This document contains no calculations or measurements, only machine-learned estimates of what each named method would give. Some random noise has been added.

For Au(111) on MnP-type NiGe(011) with 2.8 N atoms per square nanometre between them (remark: not checked against measurements), ML-predicted r2SCAN gives the relaxed adhesion energy (work per area to split the interface, minimized over which surface keeps the impurity) as about 1.2 J/m2.
In the ML-predicted HSE06 description of Co at an interstitial site and the Hf interstitial on neighbouring sites in Ge (Fd-3m), the binding energy (separated minus paired, all defects neutral) is about 1.67 eV.
Entry for the Sc interstitial at the boundary between Si(111) and a film of Ta2B (remark: an idealized interface): ML-predicted r2SCAN interface segregation energy (lowest-energy interface site minus semiconductor bulk site) = about -2.5 eV.
This section concerns SiGe containing the F_Ge substitutional defect and the S-on-Ge substitution as nearest neighbours, whose neutral complex binding energy in ML-predicted HSE06 is 1.9 eV.
For the work of separation (relaxed separated slabs minus the joined interface, per unit area, with the impurity on its preferred side) for the interface between Ni(111) and Pt-ended PtCoO2(0001) (delafossite structure) containing 0.44 ML of P (remark: this method has passed no lab check, and failed one on pairs that react), the ML-predicted r2SCAN+rVV10 value is 3.9 J/m2.
